Estimates for ideal, clean interfaces

compound & method & remark & separation work [J/m²] \\
\hline
YNi$_2$(100) on a MgTi$_2$O$_5$(110) substrate & ML-predicted r2SCAN+rVV10 & this method failed a lab check: work of separation & 2.52 \\